Within ML-DFT (r2SCAN), K2TiSi3O9 [P6_3/m, #176] is found to have an elastic constant (C11) of 138 GPa. Ti2Cu2Al [P4_2/mnm, #136] was studied in ML-DFT (r2SCAN), where its elastic constant (C11) equals 223 GPa. Gd3NiAuS7 [P63] was studied in ML-r2SCAN and HSE06, where its elastic constant (C11) equals 105 GPa. HgZnSi2P4 [I-4, #82] was studied in ML-DFT (r2SCAN), where its elastic constant (C11) equals 138 GPa. Within ML-r2SCAN+rVV10 and r2SCAN, Ba2YInTe5 [Cmc21] is found to have an elastic constant (C11) of 68 GPa. Within ML-DFT (r2SCAN), Al3B2 [C2/m, #12] is found to have an elastic constant (C11) of 313 GPa. Within ML-DFT (r2SCAN), Cr5Cu [Cmmm, #65] is found to have an elastic constant (C11) of 232 GPa. Within ML-DFT (r2SCAN), Ba2CdO3 [C2/c, #15] is found to have an elastic constant (C11) of 112 GPa.